Estimates, from a fitted model

For each compound: ML-estimated Debye temperature [K]; ML-estimated volume per atom [Å³]; ML-estimated formation enthalpy [eV/atom]; ML-estimated hardness [GPa]; ML-estimated bulk modulus [GPa]
Sr2TeO | 210, 26.7, -2.5, 2.37, 51
LaCu0.97Sb1.4Te0.6 | 242, 25.3, -0.9, 2.64, 71
Zn2Mn2O7 | 459, 10.83, -1.6, 7.8, 140
Ti2.6Ga0.95Sn0.05 | 423, 16.56, -0.34, 7.1, 120
Cu2GaMn | 300, 13.18, -0.12, 2.60, 110
CeNi2Ga2 | 245, 17.00, -0.57, 4.47, 90
AlReNd | 218, 20.5, -0.33, 6.2, 110
CrSiSe3 [R-3] | 265, 21.9, -0.63, 3.12, 43
TaTe5Co | 177, 26.0, -0.31, 2.37, 40
Rh3TaLu | 297, 16.11, -0.76, 5.6, 200
AgCaPC2O6 | 313, 13.59, -1.9, 3.31, 44
NiSiIr | 337, 12.31, -0.56, 8.7, 240
ZrVTiTaW | 269, 17.55, -0.09, 5.3, 160
Ni6Y6C | 274, 18.79, -0.43, 4.87, 90
BiIrMn3 | 246, 16.74, -0.14, 3.65, 100
SrCu2As1.47Sb0.53 [I4/mmm] | 234, 19.92, -0.57, 2.49, 63
NbSbOs | 301, 19.27, -0.37, 7.2, 180
Mn1.45H1.45Ga | 409, 10.06, -0.07, 3.95, 80
BaTe3P | 145, 34.7, -0.9, 1.49, 23
V2Si14.14Ge6.06 | 484, 17.73, -0.06, 8.6, 100
PdNa3N | 316, 18.61, -0.22, 2.44, 44
HoCr2 | 278, 17.55, 0.05, 4.29, 90
LaAg0.23Mo0.77Sb2 [P4/nmm] | 246, 25.7, -0.70, 3.45, 78
Ag0.1Ir0.9 | 357, 14.40, 0.09, 2.68, 310